Predictions of a model fitted to DFT (not first-principles results)

With ML-HSE06+SOC, we obtain for In0.3125Ga0.6875As/In0.5625Al0.4375As on a (001) In0.75Ga0.25P substrate (remark: this method failed a lab check) a VBM of In0.3125Ga0.6875As relative to In0.5625Al0.4375As of 0.2 eV.
With ML-HSE06+SOC, we obtain for In0.5Ga0.5As0.9375P0.0625/Zn0.75Mg0.25Se on In0.5Al0.5As(001) (remark: this method failed a lab check) a VBM of In0.5Ga0.5As0.9375P0.0625 relative to Zn0.75Mg0.25Se of 1.0 eV.